Properties predicted by machine learning for materials that may not exist (not calculations)

Q: What does ML-r²SCAN give for a Sc3Re gate on amorphous SiO2 (remark: a learned potential made the glass; this method failed a lab check)?
A: The effective work function is 3.3 eV.

Task: estimate the ML-r²SCAN+rVV10 result for a dilute W solute in Sb (R-3m).
Answer: impurity solution energy relative to its pure element 3.2 eV

Q: What does ML-r²SCAN+rVV10 with HSE06 band edges give for hexagonal ScB2(0001)/tetragonal BaWO4(112), coincidence cell 3 (remark: this method failed a lab check)?
A: The n-SBH is 0.9 eV.

Q: What does ML-GGA-PBEsol give for NiRh3Au7 (Cm, #8)?
A: The estimated energy gap is 0.0 eV.

Q: What does ML-r²SCAN, quasi-harmonic to first order give for La2PtCu (Pmc21)?
A: The r²SCAN orientation-averaged coefficient of linear thermal expansion at room temperature is 12 ×10⁻⁶ K⁻¹.

Q: What does an ML model of the study of adsorption in HSE06+D4 (starting from r²SCAN's structures) give for the (110) surface of Rh2GaO6 (Pbcn)?
A: The adsorption energy E_ads of CO calculated using HSE06 with the D4 dispersion correction is -1.7 eV.

Q: What does ML-r²SCAN give for a-Zr41Ti40Si19 (at.%) (remark: a learned potential made the glass; the modulus is about 15% above a fully relaxed glass's)?
A: The Young's modulus of elasticity is 106 GPa.

Q: What does ML-r²SCAN give for amorphous Ge96Ta4 oxynitride with 19% N (remark: a learned potential made the glass)?
A: The estimated gap with tail states is 2.7 eV.

Q: What does ML-r²SCAN with HSE06 band edges give for a film of Pd2B on Ge(110) (remark: this method failed a lab check)?
A: The n-SBH is 0.6 eV.

Task: estimate the ML-r²SCAN+rVV10 result for non-crystalline GeO2-TiO2 (molar ratio 96:4) (remark: a learned potential made the glass).
Answer: Young's modulus of elasticity 43 GPa

Task: estimate the ML-r²SCAN+rVV10 with HSE06 band edges result for monolayer MoTe2 on Mo(110) (remark: this method failed a lab check).
Answer: n-SBH 0.6 eV

Task: estimate the ML model of a learned potential result for amorphous Ta45Si41La14 oxynitride with 10% N.
Answer: specific mass 5.4 g cm⁻³